{"formula": "glassy Sc₈₈C₅N₇ (mass density 2.336 g cm⁻³)", "xc": "ML-r2SCAN+rVV10", "remark": "a learned potential made the glass", "formation energy per atom [eV per atom]": -0.16}
{"formula": "KSr2Y3O7", "sg": "C2/c", "xc": "ML-DFT-HSE06", "ε∞": 3.33}
{"formula": "glassy As₁₀Te₄₈Se₄₂", "xc": "ML-r2SCAN+rVV10", "remark": "a learned potential made the glass", "elastic modulus [GPa]": 16.6}
{"formula": "CuPd (110) in contact with Ti-terminated Ti₂SnC (0001) (211 MAX type)", "xc": "ML-r2SCAN+rVV10", "remark": "this method failed a lab check", "work of separation W_sep [J m⁻²]": 4.87}